| Compound | Functional | Remark | Formation energy [eV/atom] |
|---|---|---|---|
| a-Hf0.69Ti0.18La0.13O1.94 | ML-r²SCAN+rVV10 | a learned potential made the glass | -3.69 |
| amorphous Si62Zn25Ga7Al6 oxide | ML-r²SCAN+rVV10 | a learned potential made the glass | -2.64 |
| amorphous Zn36Bi33Au16Nb15 oxide | ML-r²SCAN+rVV10 | a learned potential made the glass | -1.69 |
| a-Al0.39La0.34Si0.27O1.64 | ML-r²SCAN+rVV10 | a learned potential made the glass | -3.38 |
| amorphous hafnium aluminum lanthanum silicon oxynitride (Al/(Hf+Al+La+Si) = 0.44, La/(Hf+Al+La+Si) = 0.05, Si/(Hf+Al+La+Si) = 0.05, N/(N+O) = 0.32) | ML-r²SCAN+rVV10 | a learned potential made the glass | -2.81 |
| amorphous Si75B19Bi4Zr2 oxynitride with 20% N | ML-r²SCAN+rVV10 | a learned potential made the glass | -2.42 |
| amorphous Zr43Ti27Mo16Si14 oxide | ML-r²SCAN+rVV10 | a learned potential made the glass | -3.21 |
| amorphous S69Sn31 oxide | ML-r²SCAN+rVV10 | a learned potential made the glass | -1.75 |
| a-Bi0.77N0.23 | ML-DFT-r2SCAN | a learned potential made the glass | 0.07 |
| a-Y0.55B0.45 | ML-DFT-r2SCAN | a learned potential made the glass | -0.19 |
| amorphous Ge80Zn20 oxide | ML-r²SCAN+rVV10 | a learned potential made the glass | -1.69 |
| a-In0.75Nb0.25O1.75 | ML-r²SCAN+rVV10 | a learned potential made the glass | -2.13 |
| a-B0.51Si0.18Ca0.17Al0.14O1.51 | ML-r²SCAN+rVV10 | a learned potential made the glass | -2.87 |
| La0.68Cu0.32 amorphous alloy (mass density 2.535 g cm⁻³) | ML-r²SCAN+rVV10 | a learned potential made the glass | 0.06 |
| amorphous Hf94Zr6 oxynitride with 46% N | ML-r²SCAN+rVV10 | a learned potential made the glass | -2.77 |
| a-Se0.48As0.41Si0.11 | ML-r²SCAN+rVV10 | a learned potential made the glass | -0.12 |
| a-Se0.75Ge0.15Mo0.1 | ML-r²SCAN+rVV10 | a learned potential made the glass | -0.21 |
| Fe0.49B0.23Co0.2Si0.08 amorphous alloy | ML-DFT-r2SCAN | a learned potential made the glass | -0.05 |
| Mg-Hf amorphous alloy (10 at.% Hf, balance Mg, mass density 1.993 g cm⁻³) | ML-r²SCAN+rVV10 | a learned potential made the glass | 0.24 |
| a-Ti0.44Ta0.2La0.19Hf0.17O2 | ML-r²SCAN+rVV10 | a learned potential made the glass | -3.44 |
| a-Ta0.53Te0.34Si0.13O2.26 | ML-r²SCAN+rVV10 | a learned potential made the glass | -2.41 |
| a-Te0.86S0.14 | ML-r²SCAN+rVV10 | a learned potential made the glass | 0.13 |
| a-Sn0.65Zn0.28W0.07O1.79 | ML-r²SCAN+rVV10 | a learned potential made the glass | -1.75 |
| a-ZnInGaOx (Zn:In:Ga = 65:20:15) | ML-r²SCAN+rVV10 | a learned potential made the glass | -1.67 |
| a-SiGeMgOx (Si:Ge:Mg = 77:20:3) | ML-r²SCAN+rVV10 | a learned potential made the glass | -2.71 |
| a-Ta0.51Zr0.3Ti0.19O2.25 | ML-r²SCAN+rVV10 | a learned potential made the glass | -3.25 |
| a-S0.47Sb0.4Te0.08Se0.05 | ML-r²SCAN+rVV10 | a learned potential made the glass | -0.17 |
| a-Si0.49Te0.35Se0.16 | ML-r²SCAN+rVV10 | a learned potential made the glass | -0.03 |
| amorphous Si62Ca38 oxynitride with 36% N | ML-r²SCAN+rVV10 | a learned potential made the glass | -2.46 |
| a-Y0.52Lu0.21Zn0.17Hf0.1O1.47 | ML-r²SCAN+rVV10 | a learned potential made the glass | -3.48 |
| a-Al0.51Zr0.4Ti0.09O1.75 | ML-r²SCAN+rVV10 | a learned potential made the glass | -3.42 |
| a-Se0.49S0.22Si0.19Te0.1 | ML-r²SCAN+rVV10 | a learned potential made the glass | -0.25 |